# Machine-learning estimates for possibly hypothetical materials

Task: estimate the ML-DFT (r2SCAN) result for TlAlAs₂S₅ in P1 (remark: without LO-TO splitting).
Answer: maximum zone-center phonon frequency (no LO-TO splitting) 472 cm^-1

Q: What does ML-r2SCAN+rVV10 give for a monoclinic NbTe₂(201̄)/cubic Cu₃Au(100) stack (remark: this method failed a lab check)?
A: The work of separation per unit area is 1.44 J/m2.

Q: What does ML-hybrid DFT (HSE06) give for K₃BiS₃ in P2₁3?
A: The high-frequency dielectric constant is 3.84.

Task: estimate the ML-HSE06 + spin-orbit coupling result for the GaAs₀.₈₁₂₅P₀.₁₈₇₅/AlAs₀.₈₁₂₅Sb₀.₁₈₇₅ heterojunction on a (001) In₀.₀₆₂₅Al₀.₈₁₂₅Ga₀.₁₂₅As₀.₉₃₇₅P₀.₀₆₂₅ substrate (remark: this method failed a lab check).
Answer: VBO (first layer relative to the second layer) 0.17 eV

Task: estimate the ML-DFT (r2SCAN) result for the (101̄) face of ZnTi₅N₆ in C2/m.
Answer: vacuum work function 2.88 eV

Task: estimate the ML-r2SCAN+rVV10 result for CuGa₄AlTe₈ in P1.
Answer: shear modulus μ 22.8 GPa

Q: What does ML-DFT (r2SCAN) give for CrGaFeGe in F4̄3m?
A: The ωp is 3.54 eV.

Task: estimate the ML-DFT (r2SCAN) result for Zr₄Fe₆Ni₂B₉ in C2/m.
Answer: predicted bandgap 0.00 eV

Q: What does ML-DFT (r2SCAN) give for C and Fe on each other's sites in Fe3ZnC in Pmmm (charge: 0)?
A: The formation energy of a pair of neighbouring anti-site defects is 4.52 eV.

Q: What does ML-DFT (r2SCAN) give for TiPo₇O₁₆ in C2 (temperature: 300)?
A: The direction-averaged phonon thermal conductivity of the isotopically pure crystal at 300 K from the Boltzmann transport equation with r2SCAN is 1.22 W m⁻¹ K⁻¹.

Task: estimate the ML-DFT (r2SCAN) result for glassy W₀.₇₃Nb₀.₂₇O₂.₈₆₅ (remark: a learned potential made the glass).
Answer: εs 13.5

Task: estimate the ML-DFT (r2SCAN) result for Zn₁₁Se₁₀ in Cc.
Answer: clamped-ion permittivity ε∞ computed with the r2SCAN functional 6.71